Estimates, from a fitted model

For each compound: ML-estimated band gap [electronvolts]; ML-estimated formation enthalpy [eV per atom]; ML-estimated volume per atom [Å³]
Cu2.107Ag0.1Zn1.045Sn1.002S4 (space group I-4) = 1.5 -0.59 20.0
ZnS0.8O0.2 = 3.1 -1.15 18.10
CsSn0.89Ge0.11Br3 = 1.8 -1.35 38.3
Sn3P2S8 = 2.4 -0.43 24.3
ZrZnO3 = 5.1 -2.97 11.49
Sm3Tl3Se8S2 = 1.3 -1.16 27.0
Sm3TeO6Br3 = 3.4 -2.72 18.22
LiNdSiS4 = 3.5 -1.62 21.3
PbSn0.4Sb1.6Te4 = 0.29 -0.24 32.2
HoCsW2O8 = 4.1 -2.71 14.15
Sm0.95Gd0.05VO4 = 3.7 -3.18 14.04
FeSnCl5 = 2.6 -1.11 25.8
Pb0.71Sr0.29O = 2.8 -1.70 19.29
Fe2GeSe4 = 0.58 -0.38 21.4
Y3AlO6 = 6.3 -3.84 13.15
ZrTl2BaTe4 (space group C2/c) = 0.9 -1.00 34.5
Al0.9Mn0.1N = 5.1 -1.56 10.83
NaSn0.96Ge0.04P = 1.0 -0.38 25.6
Lu0.92Nd0.08VO4 = 3.7 -3.15 13.07
CsEr2Ag3Se5 = 1.8 -1.24 25.9
Sr2HgSe3 = 2.0 -1.57 28.6
PrYb2O5 = 4.3 -3.65 14.24
Cu0.96Ni0.04O = 1.4 -0.79 10.33
Ca2TaCoO6 = 2.1 -2.89 11.25
K2Dy2Ti3S10 = 1.2 -1.76 23.3
MgYAsO = 2.1 -2.31 18.04
Sr7Sb2As6O21 = 3.4 -2.32 16.12
InSiAgSe4 = 2.2 -0.53 25.5
Tl8SnS6 = 1.3 -0.39 27.6
RbMnCl3 = 5.4 -1.93 26.5
CsGa7S11 = 3.3 -1.07 23.3
InH0.95K0.05O2 = 3.8 -1.62 10.24